Na2S5 (011) [Pnma] on top of CuInS2 (101) [I-42d], coincidence cell 2 | ML-r2SCAN+rVV10 with HSE06 band edges | valence offset (film less substrate) -0.56 eV
Pnma CaSnO3(100) on Immm RbO(011) | ML-r2SCAN+rVV10 with HSE06 band edges | valence offset (film less substrate) -3.20 eV
Pnma BiF3(100) on Fm-3m PbS(100) | ML-r2SCAN+rVV10 with HSE06 band edges | valence offset (film less substrate) -4.19 eV
InSiTe3 (0001) [P-31m] on top of Si (110) [Fd-3m], coincidence cell 3 | ML-r2SCAN+rVV10 with HSE06 band edges | valence offset (film less substrate) -0.09 eV